The following values are all machine-learning estimates of the named functional's results, rather than calculations or measurements. Some random noise has been added.

If surrogate DFT-HSE06 is used for Fe on Si's site next to La on Ge's site in zinc-blende SiGe (F-43m, an ordered alloy), the resulting binding energy Eb for neutral pair from neutral constituents (energy released on pairing) is about 1.8 eV.
Question: For Cr on Si's site next to O on Ge's site in zinc-blende SiGe (F-43m, an ordered alloy), what is the E<sub>bind</sub> for neutral pair from neutral constituents (positive means attraction) in surrogate DFT-HSE06? Answer: 2.4 eV.
Evaluating the association energy (neutral pair from neutral constituents, energy cost of separating the pair) for In on Ge's site next to La on Si's site in zinc-blende SiGe (F-43m, an ordered alloy) with surrogate DFT-HSE06 gives about 0.68 eV.
Checked the surrogate DFT-HSE06 pair binding energy for neutral pair from neutral constituents (positive means attraction) for Cd substituting for Ge paired with Sn substituting for Ge (CdGe–SnGe) in zinc blende SiGe (F$\bar{4}$3m, alloy in an ordered configuration) and got 0.7 eV.
For interstitial Ni next to interstitial Sc in zinc-blende SiGe (F-43m, an ordered alloy), the binding energy (positive if they attract) (between neutral defects) expected from surrogate DFT-HSE06 is 1.3 eV.
Note on interstitial Au added to a monovacancy with three N substituted in its first shell in Si-I: interstitial trapping energy (energy before capture minus energy after, neutral charge states throughout) with surrogate DFT-HSE06 is 3.12 eV.
The surrogate DFT-HSE06 prediction for the pairing energy for neutral defects (positive = bound) of the Cu_Si–H_i complex in zincblende SiGe (chemically ordered alloy) is 1.36 eV.
For a tungsten–palladium defect pair (W_i–Pd_i) in Ge, the E_bind (energy cost of separating the pair) for neutral pair from neutral constituents expected from surrogate DFT-HSE06 is 1.4 eV.
The E_bind (positive means attraction) for neutral defects that surrogate DFT-HSE06 assigns to the complex formed by Ge-site N and Ge-site vanadium in zinc blende SiGe (ordered alloy structure) is 1.3 eV.
Question: For Nb in an interstitial position paired with Au in an interstitial position in zinc-blende Si0.5Ge0.5 (ordered alloy), what is the binding energy for neutral pair from neutral constituents (energy released on pairing) in surrogate DFT-HSE06? Answer: 1.0 eV.
With the surrogate DFT-HSE06 functional, the pairing energy (neutral pair from neutral constituents, energy cost of separating the pair) for C on Ge's site next to interstitial Zn in diamond-cubic Ge (Fd-3m) works out to 0.6 eV.
Surrogate DFT-HSE06 predicts the binding energy for neutral pair from neutral constituents (positive if bound) for the (Ga$_{Si}$ + Y$_{Si}$) complex in diamond cubic silicon to be about 1.1 eV.
Note that the surrogate DFT-HSE06 Eb (neutral pair from neutral constituents, positive = bound) for P on Ge's site next to interstitial Mo in diamond-cubic Ge (Fd-3m) is 0.5 eV.
According to surrogate DFT-HSE06, the binding energy (positive if they attract) (between neutral defects) for a pair made of a Sc-for-Ge substitution and a Nb-for-Ge substitution in zinc-blende SiGe (F4̄3m, No. 216, an ordered alloy) equals 1.6 eV.
Q: What is the surrogate DFT-HSE06 sequential binding energy (energy with which the preformed neutral cluster holds one further neutral interstitial) for the Zn_i defect added to the Te4V complex in diamond cubic elemental silicon (No. 227)? A: 0.3 eV.
The surrogate DFT-HSE06 functional places the binding energy (positive if they attract) (between neutral defects) for the Hf-Al pair (Hf_Ge–Al_i) in zinc-blende Si0.5Ge0.5 (F-43m, No. 216, an ordered alloy) at 3.4 eV.
Evaluating the binding energy of the added interstitial for an extra Pd atom between lattice sites attached to the C4V complex in Si (remark: all defects neutral) with surrogate DFT-HSE06 gives 1.8 eV.
This section concerns W at an interstitial site held at a vacancy with one S on neighbouring lattice sites in α-Ge (remark: all defects neutral), whose incremental interstitial binding energy in surrogate DFT-HSE06 is 3.0 eV.
